ML estimates for real and hypothetical materials

Q: What does ML-r²SCAN give for amorphous SiO2/HfO2 with an oxide layer of 75% Nd and 25% Hg (remark: a learned potential made the glass; this method failed a lab check; the HfO2 is largely crystalline)?
A: The threshold shift is -0.76 V.

Q: What does ML-r²SCAN give for amorphous SiO2/HfO2 with an oxide layer of Gd (remark: a learned potential made the glass; this method failed a lab check; the HfO2 is largely crystalline)?
A: The threshold shift is -0.45 V.